ML estimates for possibly hypothetical materials.

RbZr2(AsO4)3 [P-1]
functional: ML-r²SCAN
heat of formation: -2.3 eV atom⁻¹

rhombohedral Zr3Na2OF12 [R-3m]
functional: ML-r²SCAN
heat of formation: -3.8 eV atom⁻¹

monoclinic Sr3PN5 [Cm]
functional: ML-r²SCAN+rVV10
heat of formation: -1.1 eV atom⁻¹

monoclinic SbAsPbBr7F5 [Cm]
functional: ML-r²SCAN
heat of formation: -1.4 eV atom⁻¹

orthorhombic Zn2Ge [Pnma]
functional: ML-r²SCAN
heat of formation: 0.1 eV atom⁻¹

orthorhombic Ga9Os2Lu3 [Immm]
functional: ML-r²SCAN
heat of formation: -0.5 eV atom⁻¹

monoclinic BaC2O5 [C2/c]
functional: ML-r²SCANh
heat of formation: -2.0 eV atom⁻¹

trigonal Y2GeF2 [P-3m1]
functional: ML-r²SCAN+rVV10
heat of formation: -2.8 eV atom⁻¹

Sc23SbSe12O24 [Pmm2]
functional: ML-HSEsol
heat of formation: -3.1 eV atom⁻¹

cubic Rh8Pt9 [Fm-3m]
functional: ML-LDA
heat of formation: 0.0 eV atom⁻¹

tetragonal LuCe7P8Se8 [P-4m2]
functional: ML-r²SCAN
heat of formation: -1.7 eV atom⁻¹

monoclinic W8Fe6Sc2O37 [Cm]
functional: ML-r²SCANh
heat of formation: -2.2 eV atom⁻¹

orthorhombic FeCa3Ge2O8 [Pmc2_1]
functional: ML-r²SCAN+U
heat of formation: -2.6 eV atom⁻¹

Fr2ScTiO4 [Imm2]
functional: ML-r²SCAN+U
heat of formation: -2.7 eV atom⁻¹

monoclinic C6Cl6N4 [P2_1/c]
functional: ML-r²SCAN+rVV10
heat of formation: 0.1 eV atom⁻¹

Si2Sb2Te3 [R-3m]
functional: ML-rev-vdW-DF2
heat of formation: 0.1 eV atom⁻¹